ML estimates:

| crystal | symmetry | theory | longitudinal sound speed [km/s] |
|---|---|---|---|
| CaPdSb (calcium palladium antimonide) | P63/mmc, No. 194 | ML-DFT (r2SCAN) | 4.02 |
| Heusler TmPd2In | - | ML-DFT (r2SCAN) | 3.99 |